Note: every value here is a machine-learned estimate of the named method's result; none was calculated or measured. Some random noise has been added.

Estimated neutral complex binding energy for Se on the O sublattice in the first coordination shell of the Ni_i defect in α-Al2O3 (estimated HSE06): about 0.30 eV.
Here the neutral-state binding energy for the Si_O substitutional defect with C on the Ge sublattice as its nearest neighbour in rutile GeO2 is given by estimated HSE06 as 3.0 eV.
Turning to a pair of adjacent defects in monolayer WSe2 comprising the Al adatom and an extra Mn atom on the monolayer, the estimated HSE06 defect-pair binding energy (all species neutral, positive for attraction) amounts to 2.55 eV.
The predicted neutral-state binding energy for the 1NN complex of a single Na interstitial with a single Sn atom replacing Sc in bixbyite Sc2O3, using estimated HSE06, is 0.09 eV.
Property: association energy (energy released on pairing, with all species neutral); system: the nearest-neighbour configuration of one N atom in place of a host S atom and Al substituting for W in bulk 2H-WS2; estimated HSE06 value: about 0.6 eV.
The defect binding energy (pair and separate parts all uncharged, positive means bound) that estimated HSE06 assigns to substitutional Te on the S site directly beside the H_i defect in bulk 2H-MoS2 is 0.7 eV.
Property: neutral binding energy (referenced to the two isolated neutral defects, positive if pairing is favoured); system: the 1NN complex of one Pt atom in an interstitial position with interstitial Ta in zinc-blende CdTe; estimated HSE06 value: about 2.4 eV.
According to estimated HSE06, the binding energy (cost of moving the two defects far apart, all species neutral) for the S-on-N substitution and a single Zn atom replacing Si in adjacent positions in the β-Si3N4 lattice equals about 6.2 eV.
If estimated HSE06 is used for InGaAs2 (P-4m2) with one Zr atom in an interstitial position sitting right next to S occupying one As site, the resulting binding energy (energy released when two neutral defects form a neutral pair) is about -0.12 eV.
Density functional theory with estimated HSE06 puts the neutral complex binding energy for the Ru-on-La substitution next to Cl at a site normally held by O in hexagonal La2O3 at 1.29 eV.
Density functional theory with estimated HSE06 puts the neutral complex binding energy for an extra Ag atom between lattice sites with substitutional Sr on the Cu site as its nearest neighbour in Cu2O (Pn-3m) at 0.9 eV.
In the estimated HSE06 description of Co at an interstitial site trapped at a vacancy left by a missing Zn atom in zinc-blende ZnS, the binding energy (energy released when two neutral defects form a neutral pair) is 5.4 eV.
Property: binding energy (cost of moving the two defects far apart, all species neutral); system: a complex of substitutional Sn on the Hf site and an interstitial Sc atom at nearest-neighbour separation in HfO2 (Pca21); estimated HSE06 value: about 1.8 eV.
The estimated HSE06 value of the binding energy (drop in energy from two distant neutral defects to one neutral pair) for an empty O lattice site immediately neighbouring an extra Zn atom between lattice sites in HfSiO4 is about 3.4 eV.
The predicted binding energy (energy released when two neutral defects form a neutral pair) for an adsorbed Ag atom and an extra O atom on the monolayer on neighbouring sites in monolayer MoTe2, using estimated HSE06, is 0.7 eV.
